# Neural-network predictions for materials that may not exist (not simulated directly)

According to ML-r2SCAN+rVV10 with HSE06 band edges, monolayer WSi2N4 on Mo(100) (remark: this method failed a lab check) has an electron barrier height of 0.28 eV.